# A fitted model's guesses for possibly hypothetical materials (not simulated directly)

According to ML-r2SCAN and PBEsol+U, LiCu₂AsS₄ in P1, no. 1 has an electronic dielectric constant of 11. According to ML-r2SCAN+rVV10, Fd-3m YNi2(111) on Pnnm InS(100) (remark: this method failed a lab check) has a W_sep of 2.7 J m-2. According to an ML model of a dielectric-dependent hybrid + spin-orbit coupling, β-Al1.5Ga0.5O3/β-Ga2O3 on β-Al1.5In0.5O3(010) (remark: this method failed a lab check) has a barrier height for electrons going from β-Al₁.₅Ga₀.₅O₃ to β-Ga₂O₃ of -1.5 eV. According to ML-r2SCAN with hybrid band edges, the interface between Sc₀.₇Ta₀.₃O₁.₈ and InP (remark: a learned potential made the glass; this method failed a lab check) has a barrier height for electrons going from InP to Sc₀.₇Ta₀.₃O₁.₈ of 2.4 eV. At the ML model of a learned potential level, melt-quenched amorphous silicon aluminum oxide (Si₀.₆₉Al₀.₃₁O₁.₈₄₅) shows a density of 2.3 g/cm3. At the ML-HSE06 + spin-orbit coupling level, the InAlAs (81.25% In)–InAlAs (6.25% In) heterointerface on a (001) GaP substrate (remark: this method failed a lab check) shows a barrier height for electrons going from In₀.₈₁₂₅Al₀.₁₈₇₅As to In₀.₀₆₂₅Al₀.₉₃₇₅As of 0.3 eV. According to ML-DFT-r2SCAN, Ta₂Zn₉Al in P4/mmm, no. 123 has a bulk elastic modulus of 130 GPa. At the ML-r2SCAN+rVV10 level, a cubic Ca (111)/trigonal MgBr₂ (0001) stack (remark: this method failed a lab check) shows a W_sep of 0.1 J m-2. According to ML-r2SCAN+rVV10, Ca₂Al₈CoAg₂Pd₂ in P3, no. 143 has a bulk elastic modulus of 87 GPa. According to ML-r2SCAN+rVV10, a bcc K (100)/monoclinic Bi₂Se₃O₁₀ (11-1) stack (remark: this method failed a lab check) has a W_sep of 1.2 J m-2. According to ML-r2SCAN+rVV10, the (121) surface of lanthanum carbide (LaC₂) in Immm, no. 71 has an electron work function of 2.4 eV. At the ML-DFT-r2SCAN level, Ti₆Mn₃Nb₃S₁₆ in Amm2, no. 38 shows a formation energy per atom of -1.4 eV per atom.